Machine-learning estimates, not calculations

With surrogate r2SCAN+rVV10, we obtain for hexagonal NbB2(10-11) on top of orthorhombic Fe3C(110) a work of separation of 3.73 J/m². With surrogate r2SCAN+rVV10, we obtain for hexagonal PtSn(10-10) on top of tetragonal WSi2(101) a work of separation of 2.28 J/m². Calculations on Pm-3m HoRh(110) on R-3c Ni3C(10-14) with surrogate r2SCAN+rVV10 yield a work of separation of 3.84 J/m². Calculations on fcc Ni(111) on top of monoclinic Ba2Bi2O5(10-1) with surrogate r2SCAN+rVV10 (remark: this method failed a lab check: work of separation) yield a work of separation of 0.97 J/m². Calculations on bcc Nb(110) on top of β-W(100) with surrogate r2SCAN+rVV10 yield a work of separation of 5.36 J/m². With surrogate r2SCAN+rVV10, we obtain for hexagonal PdTe(10-10) on top of perovskite LaLuO3(001) (remark: this method failed a lab check: work of separation) a work of separation of 0.87 J/m². Calculations on cubic AcH2(111) on top of cubic Ir(111) with surrogate r2SCAN+rVV10 yield a work of separation of 3.39 J/m². Calculations on cubic CdS(100) on top of orthorhombic Pb2OClF(010) with surrogate r2SCAN+rVV10 yield a work of separation of 1.17 J/m².